Surrogate-model predictions

compound, space group, case, theory, result
diamond cubic Si, Fd-3m, Zn_Si substitution beside Ag substituting for Si, ML-HSE06, neutral-state association energy 1.8 eV
α-Al2O3, R-3c, "interstitial Ni next to interstitial vanadium (V, which isn't a vacancy)", estimated DFT-HSE06, association energy for (Ni(i)–vanadium(i))^{+} formed from Ni(i)^{0} + vanadium(i)^{+} (energy cost of separating the pair) 0.89 eV
"Hf0.5Zr0.5O2 in hafnia's polar orthorhombic form, with Hf and Zr in alternate (001) planes", -, Ta at a site normally held by Hf with As on the O sublattice as its nearest neighbour, surrogate HSE06, pair binding energy for a Fermi level at mid-gap 0.71 eV
α-quartz SiO2, -, Ca_Si substitution beside C at an O site, ML-predicted HSE06, "energy lowering upon pairing, C_O(+1) + Ca_Si(0) → C_O–Ca_Si(+1) 7.17 eV"
wurtzite ZnO, P63mc, substitutional Ni on the Zn site and substitutional Y on the Zn site on neighbouring sites, surrogate HSE06, binding energy with the Fermi level at the valence band's top -0.35 eV
tetragonal SrTiO3, I4/mcm, La_Ti-N_O pair, ML-HSE06, binding energy of the complex formed via La_Ti(-1) + N_O(+3) → La_Ti–N_O(+2) 0.38 eV
wurtzite GaN, -, substitutional Mn on the Ga site paired with Zn at a site normally held by Ga at nearest-neighbour distance, ML-estimated HSE06, binding energy (positive if they attract) (Mn_Ga(-1) + Zn_Ga(-1) → Mn_Ga–Zn_Ga(-2)) -0.48 eV
β-Ga2O3, -, complex of B on the Ga site and interstitial Ga, ML-estimated HSE06, charge-conserving binding energy for B_Ga(0) + Ga_i(+3) → B_Ga–Ga_i(+3) 1.6 eV
rutile TiO2, P42/mnm, Be atom occupying a Ti site paired with a Ti vacancy, ML-HSE06, Fermi-level-dependent binding energy at the host's own trapped hole's level 0.7 eV
alpha-Ge, -, nearest-neighbour configuration of a single H interstitial and one C atom in an interstitial position, ML-estimated HSE06, charge-conserving binding energy for C_i(-1) + H_i(+1) → C_i–H_i(0) 2.3 eV
zinc-blende GaAs, -, nearest-neighbour configuration of the Zr_Ga substitutional defect and Zn substituting for Ga, ML-predicted HSE06, E_B (neutral) 1.67 eV
bixbyite Sc2O3, -, nearest-neighbour pair of the Ti_Sc substitutional defect and one Mn atom in place of a host Sc atom, estimated HSE06, fixed-charge binding energy for Mn_Sc(+1) + Ti_Sc(+1) → Mn_Sc–Ti_Sc(+2) -0.11 eV
wurtzite AlN, -, O atom occupying a N site next to O replacing a N atom, ML-estimated HSE06, binding energy (attraction positive) for O_N(+1) + O_N(+1) → O_N–O_N(+2) -0.59 eV
ZB InP, -, Ba on In's site next to Se on P's site, ML-estimated HSE06, association energy for Ba_In(-1) + Se_P(+1) → Ba_In–Se_P(0) 0.54 eV
hexagonal BN, -, Ba on B's site next to interstitial Cu, ML-predicted HSE06, binding energy for E_F pinned at the valence band's top 0.06 eV
wurtzite BeO, P63mc, Na interstitial beside substitutional Ta on the Be sublattice, estimated HSE06, defect-pair binding energy for Ta_Be(+2) + Na_i(+1) → Ta_Be–Na_i(+3) -1.23 eV
bixbyite In2O3, Ia-3, one Sr atom in place of a host In atom adjacent to interstitial O, estimated HSE06, binding energy (positive if they attract) (Fermi level at the host's own trapped hole's level) 0.78 eV
monoclinic ZrO2, P21/c, Al_Zr-Cu_Zr complex, estimated HSE06, pair binding energy (Al_Zr(-1) + Cu_Zr(-2) → Al_Zr–Cu_Zr(-3)) 0.22 eV
polar orthorhombic HfO2, Pca21, Se atom occupying an O site next to Sn on the Hf site, ML-predicted HSE06, "complex binding energy, Se_O(0) + Sn_Hf(-2) → Se_O–Sn_Hf(-2) 0.59 eV"
4H-SiC, -, interstitial Cu directly beside one Ni atom in an interstitial position, estimated HSE06, "complex binding energy, Cu_i(0) + Ni_i(0) → Cu_i–Ni_i(0) 0.85 eV"
InGaZnO4, P2/m, "Be_In-S_O complex, an ordered alloy", ML-predicted HSE06, charge-neutral pair binding energy 1.37 eV
cubic Y2O3, -, Se on O's site next to Zr on Y's site, estimated HSE06, binding energy (Fermi level at mid-gap) 0.38 eV
"In0.5Ga0.5As, with In and Ga in alternate (001) planes (the real alloy is mostly random)", -, Cu at a site normally held by Ga paired with an empty Ga lattice site at nearest-neighbour distance, surrogate HSE06, charge-conserving binding energy for Cu_Ga(0) + v_Ga(-1) → Cu_Ga–v_Ga(-1) 0.55 eV
2H-WSe2, -, V_Se vacancy beside a titanium atom occupying a tungsten site, ML-predicted HSE06, binding energy with pair and constituents neutral 0.38 eV